crystal  space group  system  theory  E_vac − E_F [eV]
As2NiZr3(201) surface  #62  -  ML-r²SCAN  3.74
CoSi3Sr(101) surface  #107  -  ML-r²SCAN  2.64
KPtGa  P4/nmm  (112) surface  ML-r²SCAN+rVV10  2.72
FeIrTi2(212) surface  #123  -  ML-r²SCAN  3.84